Within ML-DFT (r2SCAN), amorphous Hf83Al17 (remark: a learned potential made the glass; the modulus is about 15% above a fully relaxed glass's) is found to have a Young's modulus of 101 GPa.

Within ML-r2SCAN+rVV10, amorphous Si24Te60S16 (remark: a learned potential made the glass) is found to have a Young's modulus of 15 GPa.

Within ML-DFT (r2SCAN), amorphous W85Fe7Y8 (remark: a learned potential made the glass; the modulus is about 15% above a fully relaxed glass's) is found to have a Young's modulus of 172 GPa.

amorphous Zn50Hf28Ga22 oxide was studied in ML-r2SCAN+rVV10 (remark: a learned potential made the glass), where its Young's modulus equals 108 GPa.

amorphous Nb56Ti44 oxide was studied in ML-r2SCAN+rVV10 (remark: a learned potential made the glass), where its Young's modulus equals 87 GPa.

amorphous Mg60B21W19 was studied in ML-DFT (r2SCAN) (remark: a learned potential made the glass; the modulus is about 15% above a fully relaxed glass's), where its Young's modulus equals 67 GPa.

amorphous Se57B43 oxynitride with 22% N was studied in ML-r2SCAN+rVV10 (remark: a learned potential made the glass), where its Young's modulus equals 47 GPa.

amorphous Ta58Cr26B16 was studied in ML-DFT (r2SCAN) (remark: a learned potential made the glass; the modulus is about 15% above a fully relaxed glass's), where its Young's modulus equals 171 GPa.

amorphous 39.5ZnO-37SnO2-14.2In2O3-9.3Al2O3 (mol%) was studied in ML-r2SCAN+rVV10 (remark: a learned potential made the glass), where its Young's modulus equals 115 GPa.

Within ML-r2SCAN+rVV10, amorphous Ga68Hf26Si6 oxide (remark: a learned potential made the glass) is found to have a Young's modulus of 117 GPa.

Within ML-r2SCAN+rVV10, amorphous 32B2O3-28Al2O3-40SrO (mol%) (remark: a learned potential made the glass) is found to have a Young's modulus of 61 GPa.

Within ML-r2SCAN+rVV10, amorphous Ge65Ga13Se22 (remark: a learned potential made the glass) is found to have a Young's modulus of 69 GPa.

Within ML-DFT (r2SCAN), amorphous Mo46B32Zn9Si13 (remark: a learned potential made the glass; the modulus is about 15% above a fully relaxed glass's) is found to have a Young's modulus of 226 GPa.

Within ML-r2SCAN+rVV10, amorphous Ge29Te35Sb36 (remark: a learned potential made the glass) is found to have a Young's modulus of 29 GPa.

Within ML-r2SCAN+rVV10, amorphous Si22Mg24Sb7Se47 (remark: a learned potential made the glass) is found to have a Young's modulus of 36 GPa.

Within ML-r2SCAN+rVV10, amorphous Hf0.43Si0.37Zr0.2O1.263N0.491 (remark: a learned potential made the glass) is found to have a Young's modulus of 135 GPa.